Surrogate-model predictions for materials that may not exist (not first-principles results).

## Al2Ga3H6N7 in P2_12_12, No. 18
ML-DFT-r2SCAN results
bulk elastic modulus: 75 GPa

## Li4Si(C6H4O2N)(C6H4O3N)3·4H2O in P1, No. 1
ML-r2SCAN+D4 results
bulk elastic modulus: 19.3 GPa

## Y3Pd4Si4 in Immm, No. 71
ML-r2SCAN+rVV10 results
bulk elastic modulus: 134 GPa

## Ce3Si4Ge2Ru6 in I4/mmm, No. 139
ML-DFT-r2SCAN results
bulk elastic modulus: 133 GPa

## YGa11AgRh3Au2 in Cm
ML-DFT-r2SCAN results
bulk elastic modulus: 111 GPa

## In2Ga7Co21Pd5 in P2/m, No. 10
ML-DFT-r2SCAN results
bulk elastic modulus: 168 GPa

## Sr8Zn23MnTe32 in P-42m, No. 111
ML-r2SCAN+rVV10 results
bulk elastic modulus: 41.9 GPa

## Sc5SiTe5 in C2/m
ML-r2SCAN+rVV10 results
bulk elastic modulus: 59 GPa